P4/nmm LaOBr(001) deposited on Fm$\bar{3}$m CsF(100) | ML-r²SCAN+rVV10 with HSE06 band edges | ΔE$_{v}$ (LaOBr relative to CsF) -0.72 eV
Pnma YAlO$_{3}$(100) deposited on Fd$\bar{3}$m Bi$_{2}$Sn$_{2}$O$_{7}$(110) | ML-r²SCAN+rVV10 with HSE06 band edges | ΔE$_{v}$ (YAlO$_{3}$ relative to Bi$_{2}$Sn$_{2}$O$_{7}$) -0.68 eV
P42/mnm FeF2(101) on Pnnm PtO2(010) | ML-r²SCAN+rVV10 with HSE06 band edges | ΔE$_{v}$ (FeF$_{2}$ relative to PtO$_{2}$) -0.05 eV
P6$_{3}$/mmc TlInS$_{2}$(0001) deposited on F$\bar{4}$3m SiC(110), fit 2 | ML-r²SCAN+rVV10 with HSE06 band edges | ΔE$_{v}$ (TlInS$_{2}$ relative to SiC) 1.33 eV
Immm Rb2PtS2(011) on P-4m2 InGaP2(001) [zincblende (100)] | ML-r²SCAN+rVV10 with HSE06 band edges | ΔE$_{v}$ (Rb$_{2}$PtS$_{2}$ relative to InGaP$_{2}$) -0.49 eV
P4$_{1}$2$_{1}$2 MgAs$_{4}$(100) deposited on P4$_{2}$/mnm TiO$_{2}$(100) | ML-r²SCAN+rVV10 with HSE06 band edges | ΔE$_{v}$ (MgAs$_{4}$ relative to TiO$_{2}$) 2.67 eV
P-43m Cu3TaTe4(100) on P-4m2 Ga2AsP(001) [zincblende (100)] | ML-r²SCAN+rVV10 with HSE06 band edges | ΔE$_{v}$ (Cu$_{3}$TaTe$_{4}$ relative to Ga$_{2}$AsP) -0.76 eV
P3$_{1}$21 GeO$_{2}$(10$\bar{1}$1) deposited on P2$_{1}$/m ZrSe$_{3}$(001) | ML-r²SCAN+rVV10 with HSE06 band edges | ΔE$_{v}$ (GeO$_{2}$ relative to ZrSe$_{3}$) -2.97 eV
Cmc2$_{1}$ SrBi$_{2}$Ta$_{2}$O$_{9}$(100) deposited on R$\bar{3}$m AgScO$_{2}$(01$\bar{1}$2) | ML-r²SCAN+rVV10 with HSE06 band edges | ΔE$_{v}$ (SrBi$_{2}$Ta$_{2}$O$_{9}$ relative to AgScO$_{2}$) -1.16 eV
R$\bar{3}$m SrCeN$_{2}$(10$\bar{1}$4) deposited on Pca2$_{1}$ ZrO$_{2}$(100) | ML-r²SCAN+rVV10 with HSE06 band edges | ΔE$_{v}$ (SrCeN$_{2}$ relative to ZrO$_{2}$) 2.27 eV
R$\bar{3}$m CuAlO$_{2}$(01$\bar{1}$2) deposited on R$\bar{3}$m Sb$_{2}$Te$_{3}$(0001) | ML-r²SCAN+rVV10 with HSE06 band edges | ΔE$_{v}$ (CuAlO$_{2}$ relative to Sb$_{2}$Te$_{3}$) -0.97 eV
Im$\bar{3}$ CoSb$_{3}$(110) deposited on Fm$\bar{3}$m Na$_{2}$O(110) | ML-r²SCAN+rVV10 with HSE06 band edges | ΔE$_{v}$ (CoSb$_{3}$ relative to Na$_{2}$O) 2.81 eV
R$\bar{3}$m Ba$_{3}$Nb$_{2}$O$_{8}$(0001) deposited on Pm$\bar{3}$m SrTiO$_{3}$(100) | ML-r²SCAN+rVV10 with HSE06 band edges | ΔE$_{v}$ (Ba$_{3}$Nb$_{2}$O$_{8}$ relative to SrTiO$_{3}$) -0.86 eV
P6$_{3}$mc ZnS(0001)A [4H polytype] deposited on I$\bar{4}$2d CuGaS$_{2}$(110) | ML-r²SCAN+rVV10 with HSE06 band edges | ΔE$_{v}$ (ZnS relative to CuGaS$_{2}$) -0.94 eV
F$\bar{4}$3m InSb(110) deposited on Fddd Sc$_{2}$Se$_{3}$(001) | ML-r²SCAN+rVV10 with HSE06 band edges | ΔE$_{v}$ (InSb relative to Sc$_{2}$Se$_{3}$) 0.73 eV
Fm$\bar{3}$m Cs$_{2}$PbCl$_{6}$(111) deposited on R$\bar{3}$m Bi$_{2}$Te$_{2}$Se(0001) | ML-r²SCAN+rVV10 with HSE06 band edges | ΔE$_{v}$ (Cs$_{2}$PbCl$_{6}$ relative to Bi$_{2}$Te$_{2}$Se) -2.20 eV